Q: What does ML-r2SCAN give for ScHf<sub>8</sub>TiN<sub>12</sub> [#10]?
A: The E<sub>form</sub> is -1.9 eV/atom.

Task: estimate the ML-r2SCAN result for AmTc2AtCl4O4 [P4/nmm].
Answer: E<sub>form</sub> -1.6 eV/atom